ML-r2SCAN gives CuF6Fr2K (space group Fm-3m) a compression modulus of 40.2 GPa.
ML-r²SCAN with HSE06's shift predicts that amorphous AlMgOxNy (Al:Mg = 82:18, O:N = 62:38) (remark: a learned potential made the glass; this method failed a lab check) has an estimated Eg (Tauc) of 4.12 eV.
ML-r2SCAN gives Ge2Lu2Se7 (space group P43212) a compression modulus of 42.2 GPa.
ML-r²SCAN+rVV10 with HSE06 band edges gives Pbca ZnSb(010) on P21/m HfSe3(10-1) a valence band offset of ZnSb with respect to HfSe3 of 0.24 eV.
ML-r2SCAN predicts that Bi and Cs on each other's sites in Cs4MgBi2 (space group I4/mcm) (charge: 0) has a defect formation energy E_form of a closely spaced antisite pair of 2.45 eV.
ML-r²SCAN+rVV10 gives RbLiIn4As4SeS3 (space group P1) a shear elastic modulus of 13.7 GPa.
ML-r2SCAN predicts that Ga7O12Rh (space group P-1) has an electron effective mass of 0.34 m0.
ML-r2SCAN predicts that Y2Ag3BiS6 (space group C2/m) has a compression modulus of 67 GPa.
ML-r²SCAN, quasi-harmonic to first order gives BaNa12O8Sr (space group P212121) an average linear CTE at 300 K (r2SCAN) of 23.2 ppm/K.
ML-r2SCAN gives Cr2Ni3Rh4S12 (space group C2/m) (remark: without LO-TO splitting) an ω_max(Γ) of 384 cm^-1.
ML-r²SCAN+rVV10 predicts that amorphous B0.93Nb0.07O1.57 (remark: a learned potential made the glass) has an elastic modulus (E) of 35.1 GPa.
ML-r²SCANh predicts that Ga7S16TbZn4 (space group I-4) has a formation energy of -1.05 eV per atom.
ML-r2SCAN gives Li15O42Ta3W10 (space group C2/m) a mh of 4.1 m0.
ML-r2SCAN predicts that As2BaO8Sr2 (space group R-3m) has an electronic dielectric constant of 3.24.
ML-HSE06 + SOC predicts that the GaSb/MgS heterojunction, strained to GaAs (001) (remark: this method failed a lab check) has a conduction band offset of MgS with respect to GaSb of 0.38 eV.
ML-r2SCAN predicts that rubidium hexachloropalladate (space group Fm-3m) has a static dielectric constant κ of 5.75.
ML-r²SCAN+rVV10 gives a Pt6Si5(001)/GaF3(01-12) stack (remark: this method failed a lab check) an interfacial work of separation of 1.01 J m-2.
ML-r2SCAN predicts that AsPt2Si (space group P21/m) has a shear elastic modulus of 47.2 GPa.
ML-r2SCAN gives Bi3Pd (space group P2/c) a plasma energy of 4.47 eV.
ML-r2SCAN predicts that Mg2O4Zr (space group C2/c) has a formation energy of -3.25 eV per atom.
ML-r²SCAN+rVV10 gives bilayer MgSc2Se4 (remark: this method failed a lab check) a work of adhesion of 0.296 J m-2.
ML-r²SCAN+rVV10 with HSE06 band edges gives a lanthanum-on-silver substitution in AgBi2BrSe3 (space group P21/m) (remark: further charges may be stable) a trap level Et − Ev (0/+1) of 1.13 eV.
ML-r2SCAN predicts that a neutral Am vacancy in BiAm3Sn4O14 (space group R-3m) (Am-rich) has a ΔEf of 7.68 eV.
an ML model of a dielectric-dependent hybrid + SOC predicts that the β-Al0.5In0.25Ga1.25O3/β-AlGaO3 heterojunction, strained to β-Al0.25Ga1.75O3 (−201) (remark: this method failed a lab check) has a valence band offset of β-Al0.5In0.25Ga1.25O3 with respect to β-AlGaO3 of 0.36 eV.
an ML model of the study of adsorption in HSE06 (starting from r²SCAN+rVV10's structures) predicts that a BiLaMg(111) slab (space group P4/nmm) has an E_ads of CO (HSE06) of -1.34 eV.
ML-r2SCAN predicts that HgO4Y2 (space group Fd-3m) has an electron effective mass of 0.34 m0.
ML-r²SCAN with HSE06 band edges gives Er5Ga3/3C-SiC(100) (remark: this method failed a lab check; 4f levels left out) an n-SBH of 0.37 eV.
ML-r2SCAN predicts that CoIn2/Si(110) has an interfacial energy σ of 0.57 J m-2.
ML-r²SCAN+rVV10 predicts that an AuZn(110)/Se(10-10) stack (remark: this method failed a lab check) has an interfacial work of separation of 0.85 J m-2.
ML-r²SCAN+U gives magnesium molybdate (space group P2/c) a shear elastic modulus of 57 GPa.
ML-r²SCAN+rVV10 predicts that HgS2Se6 (space group C2) has a compression modulus of 18.5 GPa.
ML-r²SCAN+U gives BiNb4O22V8 (space group P-1) a compression modulus of 183 GPa.